Machine-learning estimates, not calculations

* 4H-silicon carbide, Ag–F complex (Ag_{Si}–Fᵢ): ML-estimated DFT-HSE06 (remark: shallow levels aren't counted) trap level E_t − E_v (3-/4-) 2.99 eV